Estimates, from a fitted model

# ML-estimated band-gap energy [eV]; ML-estimated Debye temperature θ_D [K]; ML-estimated bulk modulus [gigapascals]; ML-estimated static dielectric constant; ML-estimated thermal conductivity [W/(m K)]
Cu1.5Bi0.5O, 1.18, 182, 57, 16.0, 1.6
CoOsO3, 0.59, 417, 228, 17.2, 10
Cd(NCs3)2I2, 1.52, 100, 13.9, 9.7, 0.52
K2PdC4N4O4, 2.79, 246, 19.3, 5.4, 2.4
SiCuN2, 2.44, 632, 204, 10.8, 16
In(CuS)3, 1.20, 252, 63, 14.4, 0.9
Sm0.25Nd0.75ScO3, 5.43, 516, 173, 23.5, 2.4
K4CuSb2Cl12, 1.52, 181, 18.0, 9.5, 0.53
Yb3HoMo3Cl2O17, 2.98, 309, 75, 10.3, 2.6
Na2CuSb, 1.06, 236, 28.0, 15.3, 1.7
Gd0.2La0.8P, 0.37, 308, 83, 28.0, 2.1
Hg0.05Zn0.95Se, 2.28, 263, 62, 9.4, 4.9
RuSi0.69Ge0.31, 0.24, 449, 200, 47.2, 6.9
RbFeI3 (C2/m), 2.37, 115, 14.2, 7.4, 0.67
Cs0.7Rb0.3PbI3, 1.92, 101, 11.6, 16.5, 0.24
YBi2FO4, 2.69, 316, 89, 27.9, 1.7
Eu0.25Sr0.75ZrN2, 1.48, 480, 146, 58, 3.7
CsH3Mg, 4.31, 285, 20.4, 9.0, 3.0
Ni(PF6)F, 5.86, 344, 26.1, 3.84, 2.8
Pb2SeI6, 1.64, 106, 16.1, 14.0, 0.39
Rb0.8Cs0.2F, 9.84, 212, 27.6, 6.8, 1.0
LuBr3, 5.25, 136, 17.7, 6.7, 1.5
TaAg3S4, 2.61, 157, 24.2, 5.4, 1.0
Ba2NiSeO6, 3.24, 351, 92, 12.1, 2.5